These notes report only estimates from a machine-learned model of what the named methods would give, not calculations or measurements. Some random noise has been added.

For a pair made of Sr replacing Y and In replacing Y (SrY–InY) in cubic Y2O3, the binding energy (positive if they attract) (between neutral defects) at the surrogate hybrid DFT (HSE06) level of theory is 0.6 eV.
Going by surrogate hybrid DFT (HSE06), the E_bind (energy released on pairing) for neutral pair from neutral constituents for Cd on Al's site next to N on O's site in α-Al2O3 (R-3c) should be about 0.3 eV.
The predicted E_b (neutral pair from neutral constituents, isolated defects minus complex) for the complex formed by La at the Cu position and Pd in an interstitial position in cuprite (copper(I) oxide), using surrogate hybrid DFT (HSE06), is about 1.0 eV.
The surrogate hybrid DFT (HSE06) binding energy (positive if bound) for neutral defects for the V_O-Y_Mg associate in rocksalt MgO is 0.70 eV.
Within the surrogate hybrid DFT (HSE06) approximation, the E_bind (neutral defects, positive if bound) for the (Ti(i)–Zr(i)) defect complex in h-boron nitride (P63/mmc) takes the value 1.9 eV.
Next is the complex formed by a sulfur-for-oxygen substitution and copper at an interstitial site in B1 magnesium oxide, where surrogate hybrid DFT (HSE06) puts the binding energy (> 0 is attractive) for neutral pair from neutral constituents at about 0.7 eV.
For an Al–Na defect pair (Al_{i}–Na_{i}) in 2H-tungsten(IV) sulfide, surrogate hybrid DFT (HSE06) gives the Eb (neutral defects, isolated defects minus complex) as 0.54 eV.
The predicted binding energy (positive if they attract) (between neutral defects) for a Zn–Ru defect pair (Zn_i–Ru_C) in cubic diamond (carbon), using surrogate hybrid DFT (HSE06), is 4.4 eV.
The surrogate hybrid DFT (HSE06) functional places the complex binding energy (isolated defects minus complex) for neutral pair from neutral constituents for O incorporated on the N sublattice neighboring an interstitial B atom in AlN at 0.6 eV.
Surrogate hybrid DFT (HSE06) predicts the neutral complex binding energy for a single selenium atom replacing S and a single tin atom replacing W on neighbouring sites in 1L-WS₂ to be 0.5 eV.
